Machine-learning estimates, not calculations

We ran surrogate hybrid DFT (HSE06) on the Sn_Ga–Ni_i center in gallium nitride (GaN) and found that its Eb (> 0 is attractive) for (Sn_Ga-Ni_i)[+1] from Sn_Ga[+1] + Ni_i[0] is 0.05 eV.
When the Ba_Hf–Ni_i center in monoclinic hafnium oxide in No. 14 is calculated with ML-hybrid DFT (HSE06), the Eb (> 0 is attractive) for (Ba_Hf-Ni_i)[+1] from Ba_Hf[−1] + Ni_i[+2] is 1.49 eV.
When the Au_Ge–H_i center in germanium (Ge) is calculated with surrogate hybrid DFT (HSE06), the Eb (> 0 is attractive) for neutral defects is 1.47 eV.
When the C_N–Si_B center in hexagonal boron nitride is calculated with ML-estimated hybrid DFT (HSE06), the Eb (> 0 is attractive) for Fermi energy at mid-gap is 1.89 eV.
When Sc on Al's site next to Y on Al's site in wurtzite AlN in P63mc is calculated with ML-hybrid DFT (HSE06), the Eb (> 0 is attractive) for (Sc_Al-Y_Al)[0] from Sc_Al[0] + Y_Al[0] is -0.06 eV.
We ran ML-hybrid DFT (HSE06) on the Na_Zr–O_i center in ordered Hf0.5Zr0.5O2 in No. 7 (ordered alloy structure) and found that its Eb (> 0 is attractive) for Fermi energy at mid-gap is -0.12 eV.
We ran estimated hybrid DFT (HSE06) on the N_O–K_i center in magnesium oxide (MgO) and found that its Eb (> 0 is attractive) for neutral defects is 4.75 eV.
When the Mn_Al–K_i center in theta-alumina is calculated with ML-hybrid DFT (HSE06), the Eb (> 0 is attractive) for Fermi energy at the conduction band edge is 0.48 eV.
We ran surrogate hybrid DFT (HSE06) on P on Ga's site next to S on O's site in β-Ga2O3 in C2/m and found that its Eb (> 0 is attractive) for neutral defects is 0.33 eV.
We ran ML-predicted hybrid DFT (HSE06) on Ga on Ge's site next to I on O's site in alpha-quartz GeO2 in P3121 and found that its Eb (> 0 is attractive) for (Ga_Ge-I_O)[+2] from Ga_Ge[0] + I_O[+2] is 2.16 eV.
When the Be_C–Ni_C center in β-silicon carbide is calculated with surrogate hybrid DFT (HSE06), the Eb (> 0 is attractive) for (Be_C-Ni_C)[−1] from Be_C[−1] + Ni_C[0] is 1.64 eV.
We ran estimated hybrid DFT (HSE06) on the Mg_Sn–F_i center in tetragonal tin monoxide and found that its Eb (> 0 is attractive) for (Mg_Sn-F_i)[−1] from Mg_Sn[0] + F_i[−1] is 0.56 eV.
We ran ML-predicted hybrid DFT (HSE06) on the Fe_In–V_In center in indium phosphide (InP) and found that its Eb (> 0 is attractive) for (Fe_In-V_In)[+1] from Fe_In[0] + V_In[0] + h⁺ is 0.4 eV.
We ran estimated hybrid DFT (HSE06) on the As_O–Ti_Hf center in hafnium silicate (HfSiO4) in No. 141 and found that its Eb (> 0 is attractive) for (As_O-Ti_Hf)[+2] from As_O[+2] + Ti_Hf[0] is 1.14 eV.
When the Ca_Zr–Se_O center in monoclinic zirconia in No. 14 is calculated with ML-estimated hybrid DFT (HSE06), the Eb (> 0 is attractive) for neutral defects is 2.34 eV.
When the Br_O–V_La center in hexagonal lanthanum oxide is calculated with surrogate hybrid DFT (HSE06), the Eb (> 0 is attractive) for (Br_O-V_La)[−2] from Br_O[+1] + V_La[−3] is 1.75 eV.
When the Mo_Zn–S_O center in zinc oxide (ZnO) is calculated with estimated hybrid DFT (HSE06), the Eb (> 0 is attractive) for Fermi energy at the valence band edge is -0.27 eV.
We ran ML-predicted hybrid DFT (HSE06) on the Hf_In–Zr_In center in IGZO (InGaZnO4) in No. 10 (ordered alloy structure) and found that its Eb (> 0 is attractive) for (Hf_In-Zr_In)[+2] from Hf_In[+1] + Zr_In[+1] is -0.06 eV.
We ran ML-hybrid DFT (HSE06) on the Ga_Si–Pd_Si center in silicon (Si) and found that its Eb (> 0 is attractive) for neutral defects is 1.16 eV.
When the F_O–K_Y center in cubic yttrium oxide is calculated with surrogate hybrid DFT (HSE06), the Eb (> 0 is attractive) for (F_O-K_Y)[+2] from F_O[+1] + K_Y[+1] is 0.45 eV.
We ran surrogate hybrid DFT (HSE06) on the V_Sc–O_i center in cubic scandium oxide and found that its Eb (> 0 is attractive) for Fermi energy at mid-gap is -0.29 eV.
When the V_In–O_i center in bixbyite indium oxide is calculated with ML-predicted hybrid DFT (HSE06), the Eb (> 0 is attractive) for (V_In-O_i)[0] from V_In[0] + O_i[0] is 1.52 eV.
When the Be_W–Mo_W center in 2H-tungsten disulfide in No. 194 is calculated with estimated hybrid DFT (HSE06), the Eb (> 0 is attractive) for (Be_W-Mo_W)[0] from Be_W[0] + Mo_W[0] is 0.03 eV.
We ran ML-hybrid DFT (HSE06) on the N_O–Cl_i center in rutile tin dioxide in No. 136 and found that its Eb (> 0 is attractive) for (N_O-Cl_i)[+2] from N_O[0] + Cl_i[+2] is 0.86 eV.
When the Be_Cu–Cl_i center in cuprite (cuprous oxide) is calculated with surrogate hybrid DFT (HSE06), the Eb (> 0 is attractive) for neutral defects is 1.79 eV.
We ran estimated hybrid DFT (HSE06) on the B_Si–Zn_Ge center in zinc-blende Si0.5Ge0.5 in No. 216 (ordered alloy structure) and found that its Eb (> 0 is attractive) for neutral defects is -0.23 eV.
When the As_O–N_O center in α-quartz silica is calculated with estimated hybrid DFT (HSE06), the Eb (> 0 is attractive) for (As_O-N_O)[−1] from As_O[0] + N_O[−1] is 0.67 eV.
We ran estimated hybrid DFT (HSE06) on the Fe_Si–O_i center in beta-silicon nitride and found that its Eb (> 0 is attractive) for (Fe_Si-O_i)[−1] from Fe_Si[−1] + O_i[0] is 0.57 eV.
We ran estimated hybrid DFT (HSE06) on the Mg_Ga–Cr_i center in gallium arsenide (GaAs) and found that its Eb (> 0 is attractive) for Fermi energy at the conduction band edge is 0.2 eV.
We ran surrogate hybrid DFT (HSE06) on Br on As's site next to Mg on Ga's site in CuAu-I ordered InGaAs2 in P-4m2 (an ordered alloy) and found that its Eb (> 0 is attractive) for neutral defects is 1.57 eV.
When the La_Ti–Nb_Ti center in tetragonal strontium titanate is calculated with ML-predicted hybrid DFT (HSE06), the Eb (> 0 is attractive) for Fermi level at the host's own trapped hole's level is -0.05 eV.
When the P_Ti–H_i center in anatase (titanium dioxide) is calculated with ML-predicted hybrid DFT (HSE06), the Eb (> 0 is attractive) for (P_Ti-H_i)[0] from P_Ti[−1] + H_i[+1] is 0.61 eV.